Estimates, from a fitted model

compound | ML-estimated bandgap [eV]
AgSbTe1.8S0.2: 0.40
K2Cu0.2Ag0.8P: 1.45
AgMnNaS3: 1.44
C4N4NiS: 3.79
Nb3O12PrSr3: 4.12
Ba2.55Sr0.45WO6: 3.61
hexagonal Rb2Se9Si3Ti (#176): 1.42
Ag2NaPS4: 2.92
Br4CoTl2: 2.81
tetragonal Co2I4Sn (#121): 1.58
monoclinic Cl3CuHg3Mg2 (#15): 2.07
Ba1.88Ca0.12CoSO6: 3.29
Cr0.99Ir0.01SbSe3: 0.69
hexagonal Ba4Cl2S9Sn3 (#173): 2.39
EuFe2O6Tm: 1.80
BaScCuSe3: 1.64
Li0.75Na0.25NbN2: 1.81
Y4ScSbS9: 1.71
Cd0.2Ni0.8O: 2.88
CrI6Sb: 1.20
AgAlSe3Sn: 1.59
Lu2O0.18S2.82: 2.98
KP2RbSe8: 2.29
Ba2NiO4Zn: 2.51
CaHo2O10Ti3: 3.41
DyTe4V: 0.24
BaAl0.95Sc0.05O2.5: 5.51
Lu2Se4Zn: 1.86
Sr2Fe4H2O9: 1.94
Cl9Rb5S4Ta2: 2.57
GaSb0.18As0.82: 0.98
B2Cu3La8S6Se12: 1.99